At the ML-DFT-HSE06 level, a cobalt-for-magnesium substitution in BaMgAsF (space group P4/nmm, #129) (remark: further charges may be stable) shows an ε(0/1-) − E_v of 1.38 eV. At the ML-DFT-HSE06 level, an arsenic-for-antimony substitution in BiSbO4 (space group C2/c, #15) (remark: further charges may be stable) shows an ε(0/1-) − E_v of 3.48 eV. At the ML-r²SCAN with HSE06 band edges level, antisite ruthenium on the magnesium sublattice in LiMg2RuH7 (space group P6_3/mmc, #194) (remark: further charges may be stable) shows an ε(0/1-) − E_v of 3.16 eV. At the ML-DFT-HSE06 level, Mg on In's site in InSb (space group F-43m) (remark: further charges may be stable) shows an ε(0/1-) − E_v of 0.03 eV. At the ML-r²SCAN with HSE06 band edges level, a lithium-for-strontium substitution in Sr3GaN3 (space group P6_3/m, #176) (remark: further charges may be stable) shows an ε(0/1-) − E_v of 0.55 eV. According to ML-DD-RSH-CAM, N on S's site in Mg2GeS4 (space group I-42m) (remark: further charges may be stable) has an ε(0/1-) − E_v of 2.15 eV. At the ML-DD-RSH-CAM level, a silicon-for-arsenic substitution in Sr3As4 (space group Fdd2, #43) (remark: further charges may be stable) shows an ε(0/1-) − E_v of 0.72 eV. According to ML-DFT-HSE06, a strontium vacancy in Sr2As6O11 (space group P1, #1) (remark: further charges may be stable) has an ε(0/1-) − E_v of 0.87 eV. According to ML-DD-RSH-CAM, a lithium-for-calcium substitution in CaZrGeO5 (space group P-1, #2) (remark: further charges may be stable) has an ε(0/1-) − E_v of 2.47 eV. At the ML-r²SCAN with HSE06 band edges level, a rubidium vacancy in RbAcMo2O8 (space group Pbcn, #60) (remark: further charges may be stable) shows an ε(0/1-) − E_v of 1.34 eV. At the ML-r²SCAN with HSE06 band edges level, a nickel-for-silver substitution in HoAgS2 (space group P4_32_12, #96) (remark: further charges may be stable; 4f levels left out) shows an ε(0/1-) − E_v of 1.96 eV. According to ML-DFT-HSE06, Sb on Bi's site in Sm3Au3Bi4 (space group I-43d) (remark: further charges may be stable; 4f levels left out) has an ε(0/1-) − E_v of 0.81 eV. According to ML-DFT-HSE06, Nb on Si's site in Si (space group Cmcm) (remark: further charges may be stable) has an ε(0/1-) − E_v of 0.93 eV. According to ML-DFT-HSE06, a fluorine vacancy in LaOF (space group R-3m, #166) (remark: further charges may be stable) has an ε(0/1-) − E_v of 5.31 eV. According to ML-r²SCAN with HSE06 band edges, antisite silicon on the phosphorus sublattice in MgSiP2 (space group I-42d, #122) (remark: further charges may be stable) has an ε(0/1-) − E_v of 1.21 eV. At the ML-r²SCAN with HSE06 band edges level, a magnesium-for-yttrium substitution in Y2TiO5 (space group C2/c, #15) (remark: further charges may be stable) shows an ε(0/1-) − E_v of 1.14 eV. According to ML-DD-RSH-CAM, a sulfur-for-oxygen substitution in Bi2O(SeO3)2 (space group Pba2, #32) (remark: further charges may be stable) has an ε(0/1-) − E_v of 3.32 eV. At the ML-DFT-HSE06 level, antisite sulfur on the nickel sublattice in Pb4NiS4 (space group P-43m, #215) (remark: further charges may be stable) shows an ε(0/1-) − E_v of 0.54 eV. At the ML-DFT-HSE06 level, a thorium-for-boron substitution in Mg8B5N10I (space group Imma, #74) (remark: further charges may be stable) shows an ε(0/1-) − E_v of 3.56 eV. At the ML-DD-RSH-CAM level, antisite silver on the barium sublattice in BaAgSbSe3 (space group P2_1/m, #11) (remark: further charges may be stable) shows an ε(0/1-) − E_v of 0.01 eV. According to ML-r²SCAN with HSE06 band edges, interstitial P in Al6In4As5P5 (space group R3m) (remark: further charges may be stable) has an ε(0/1-) − E_v of 0.78 eV. At the ML-DD-RSH-CAM level, a bismuth vacancy in BiAsSeS (space group Cc, #9) (remark: further charges may be stable) shows an ε(0/1-) − E_v of 0.19 eV. At the ML-r²SCAN with HSE06 band edges level, a silver-for-lanthanum substitution in α-La2W2O9 (remark: further charges may be stable) shows an ε(0/1-) − E_v of 1.53 eV. According to ML-DD-RSH-CAM, antisite lanthanum on the aluminum sublattice in La4Al2O9 (space group P2_1/c, #14) (remark: further charges may be stable) has an ε(0/1-) − E_v of 6.12 eV.